Every entry in this file is a machine-learned estimate of what the listed functional would return, not a calculated or measured result. Some random noise has been added.

For a layer of Mo (110) on a substrate of LaOCl (001) with F at an areal density of 9.5 nm^-2 sandwiched between them (remark: not checked against measurements), ML-estimated r2SCAN gives the impurity-modified work of separation as about 0.2 J/m^2.
Checked the ML-estimated HSE06 trapping energy (energy released when the neutral cluster binds one more neutral interstitial) for the complex formed when an interstitial O atom joins the vacancy-dopant cluster B4V in diamond cubic Si (Fd-3m, cubic) and got 1.7 eV.
When interstitial S next to interstitial vanadium in 2H-MoS2 (P63/mmc) is treated with ML-estimated HSE06, the association energy for neutral pair from neutral constituents (positive means attraction) is 2.1 eV.
The ML-estimated r2SCAN prediction for the bulk-to-interface segregation energy of the Ag_i defect at an interface site in the HfGe/Si (001) stack (remark: an idealized interface) is -3.1 eV.
Entry for Te substituting for Ge at the buried interface of Pt2Ga3-covered Ge (001) (remark: an idealized interface): ML-estimated r2SCAN dopant segregation energy (best interface site relative to the semiconductor interior, negative if the interface is preferred) = -2.09 eV.
Within ML-estimated r²SCAN+rVV10, the film-substrate work of separation (including relaxation, with the impurity remaining on the surface where it is more stable) for Ta-terminated Ta2B (001) covered first with 11.0 Mn atoms per square nanometre and then with Re (0001) (remark: this method has passed no lab check, and failed one on pairs that react) comes to about 5.0 J/m^2.
We report the ML-estimated HSE06 binding energy of the complex (positive if bound) for neutral defects for an yttrium–silicon defect pair (YLa–SiO) in rhombohedral perovskite LAO as about 0.31 eV.
Note that the ML-estimated HSE06 binding energy Eb for neutral pair from neutral constituents (energy released on pairing) for a complex of zinc in an interstitial position and zinc substituting for germanium (Znᵢ–Zn_Ge) in zinc-blende Si₀.₅Ge₀.₅ (F4̄3m, #216, ordered alloy structure) is 2.1 eV.
If you need the relaxed separation work (lower of the values for leaving the impurity on the film or on the substrate) for Sb (0001) on B-terminated ScB2 (11-21) with 1.1e15 atoms/cm² of H trapped beneath the film (remark: not checked against measurements), ML-estimated r2SCAN gives about 0.1 J/m^2.
ML-estimated r2SCAN predicts the bulk-to-interface segregation energy for Sn substituting for Si placed at the NbSi2 (CrSi2 type)-on-SiGe (001) interface (remark: an idealized interface) to be -0.1 eV.
The value we adopt for the ML-estimated r2SCAN energy of segregation (dopant at the optimal interface site minus dopant in the semiconductor) of the Ga-on-Si substitution at the interface that Si (111) forms with WP2 (relaxed from COD 1537273) (remark: an idealized interface) is -1.3 eV.
